Within ML-DD-RSH-CAM, a zirconium interstitial in triclinic Zr3La4O12 in P1, no. 1 (remark: further charges may be stable) is found to have a transition level ε(0/+) measured from the VBM of 5.53 eV. Within ML-DD-RSH-CAM, the hydrogen interstitial in hexagonal Al2Bi2Sr3O3 in P63, no. 173 (remark: further charges may be stable) is found to have a transition level ε(0/+) measured from the VBM of 0.75 eV. Interstitial Cs in Cs2BeO2 in I4/mmm was studied in ML-DD-RSH-CAM (remark: further charges may be stable), where its transition level ε(0/+) measured from the VBM equals 6.08 eV. Within ML-hybrid DFT (HSE06), sulfur-site fluorine in rhombohedral Ba2SeS in R-3m, no. 166 (remark: further charges may be stable) is found to have a transition level ε(0/+) measured from the VBM of 2.92 eV. Within ML-r²SCAN with HSE06 band edges, C on O's site in NbVO4 in P21212 (remark: further charges may be stable) is found to have a transition level ε(0/+) measured from the VBM of 1.20 eV. Within ML-hybrid DFT (HSE06), scandium-site hafnium in orthorhombic scandium bromide in Cmcm, no. 63 (remark: further charges may be stable) is found to have a transition level ε(0/+) measured from the VBM of 2.68 eV. Within ML-hybrid DFT (HSE06), a hydrogen vacancy in monoclinic NH4Y(C2O4)(SO4)·H2O in P21/c, no. 14 (remark: further charges may be stable) is found to have a transition level ε(0/+) measured from the VBM of 1.60 eV. Within ML-DD-RSH-CAM, a selenium-on-thallium antisite defect in rhombohedral thallium bismuth selenide in R-3m, no. 166 (remark: further charges may be stable) is found to have a transition level ε(0/+) measured from the VBM of 0.30 eV. Within ML-hybrid DFT (HSE06), nitrogen-site oxygen in orthorhombic zinc germanium nitride in Pna21, no. 33 (remark: further charges may be stable) is found to have a transition level ε(0/+) measured from the VBM of 3.26 eV. Within ML-r²SCAN with HSE06 band edges, nitrogen-site oxygen in monoclinic BaSi7N10 in Pc, no. 7 (remark: further charges may be stable) is found to have a transition level ε(0/+) measured from the VBM of 4.36 eV. Lead-site cerium in orthorhombic Sn2ZnPb3O9 in Pmm2, no. 25 was studied in ML-r²SCAN with HSE06 band edges (remark: further charges may be stable), where its transition level ε(0/+) measured from the VBM equals 1.70 eV. A tellurium-on-cadmium antisite defect in cubic CdMg3Te4 in P-43m, no. 215 was studied in ML-hybrid DFT (HSE06) (remark: further charges may be stable), where its transition level ε(0/+) measured from the VBM equals 0.80 eV. Within ML-DD-RSH-CAM, an oxygen vacancy in triclinic C3H4LiN7O in P-1, no. 2 (remark: further charges may be stable) is found to have a transition level ε(0/+) measured from the VBM of 2.22 eV. Within ML-r²SCAN+rVV10 with HSE06 band edges, an oxygen vacancy in orthorhombic VTaBaO6 in Pmc21, no. 26 (remark: further charges may be stable) is found to have a transition level ε(0/+) measured from the VBM of 3.53 eV. Titanium-site niobium in tetragonal TiRa3S5 in I4/mcm, no. 140 was studied in ML-r²SCAN+rVV10 with HSE06 band edges (remark: further charges may be stable), where its transition level ε(0/+) measured from the VBM equals 1.67 eV. Tellurium-site bromine in rhombohedral Cd4TeSe3 in R3m, no. 160 was studied in ML-r²SCAN+rVV10 with HSE06 band edges (remark: further charges may be stable), where its transition level ε(0/+) measured from the VBM equals 0.91 eV. Within ML-r²SCAN with HSE06 band edges, a fluorine vacancy in monoclinic Ca3NF3 in P21/m, no. 11 (remark: further charges may be stable) is found to have a transition level ε(0/+) measured from the VBM of 1.86 eV. Boron-site silicon in dolomite-type MgSnB2O6 was studied in ML-hybrid DFT (HSE06) (remark: further charges may be stable), where its transition level ε(0/+) measured from the VBM equals 4.64 eV. Boron-site silicon in monoclinic MnSn2B2O6 in C2/m, no. 12 was studied in ML-hybrid DFT (HSE06) (remark: further charges may be stable), where its transition level ε(0/+) measured from the VBM equals 1.42 eV. A germanium interstitial in orthorhombic TiGeO4 in Cmmm, no. 65 was studied in ML-hybrid DFT (HSE06) (remark: further charges may be stable), where its transition level ε(0/+) measured from the VBM equals 2.94 eV. Zn on Cu's site in Cu2HfTe3 in C2/m was studied in ML-r²SCAN with HSE06 band edges (remark: further charges may be stable), where its transition level ε(0/+) measured from the VBM equals 0.45 eV. Within ML-DD-RSH-CAM, the hydrogen interstitial in monoclinic PdSiTe3 in C2/m, no. 12 (remark: further charges may be stable) is found to have a transition level ε(0/+) measured from the VBM of 0.90 eV. Within ML-r²SCAN with HSE06 band edges, silver-site promethium in tetragonal HgCuAgSiSe4 in I-4, no. 82 (remark: further charges may be stable; 4f levels left out) is found to have a transition level ε(0/+) measured from the VBM of 0.80 eV. Within ML-hybrid DFT (HSE06), Cu on Zn's site in ZnCN2 in I-42d (remark: further charges may be stable) is found to have a transition level ε(0/+) measured from the VBM of 0.06 eV. A phosphorus-on-barium antisite defect in monoclinic Ca2Ba2P3 in C2/m, no. 12 was studied in ML-r²SCAN+rVV10 with HSE06 band edges (remark: further charges may be stable), where its transition level ε(0/+) measured from the VBM equals 0.57 eV. Arsenic-site selenium in tetragonal MgAs2 in I4122, no. 98 was studied in ML-hybrid DFT (HSE06) (remark: further charges may be stable), where its transition level ε(0/+) measured from the VBM equals 1.37 eV. A selenium interstitial in orthorhombic Cd3ZnSe4 in Pmn21, no. 31 was studied in ML-hybrid DFT (HSE06) (remark: further charges may be stable), where its transition level ε(0/+) measured from the VBM equals 0.33 eV. Within ML-r²SCAN with HSE06 band edges, a tin vacancy in orthorhombic SnMgK2 in Cmcm, no. 63 (remark: further charges may be stable) is found to have a transition level ε(0/+) measured from the VBM of 0.40 eV. An oxygen interstitial in trigonal B4In2O9 in P-3c1, no. 165 was studied in ML-r²SCAN with HSE06 band edges (remark: further charges may be stable), where its transition level ε(0/+) measured from the VBM equals 1.00 eV. Within ML-hybrid DFT (HSE06), cadmium-site samarium in tetragonal tricadmium silicate in P4/nmm, no. 129 (remark: further charges may be stable; 4f levels left out) is found to have a transition level ε(0/+) measured from the VBM of 2.50 eV. Within ML-r²SCAN with HSE06 band edges, oxygen-site nitrogen in orthorhombic gallium vanadate in Cmcm, no. 63 (remark: further charges may be stable) is found to have a transition level ε(0/+) measured from the VBM of 1.05 eV. Within ML-hybrid DFT (HSE06), an yttrium vacancy in orthorhombic Y2ZnO4 in Cmcm, no. 63 (remark: further charges may be stable) is found to have a transition level ε(0/+) measured from the VBM of 0.88 eV.